Estimated by a model fitted to DFT

Calculations on Pnma Ru2Si(010) on Cmcm NbB(001) with estimated r²SCAN+rVV10 yield a work of separation of 4.68 J/m².

Calculations on ScNi2(111) on top of FeSe2(101) with estimated r²SCAN+rVV10 (remark: this method failed a lab check: work of separation) yield a work of separation of 2.61 J/m².

With estimated r²SCAN+rVV10, we obtain for Mo2B(001) on top of BaO2(001) (remark: this method failed a lab check: work of separation) a work of separation of 5.01 J/m².

Calculations on Ta3AlC2(0001) on top of NiSi2(111) with estimated r²SCAN+rVV10 yield a work of separation of 3.81 J/m².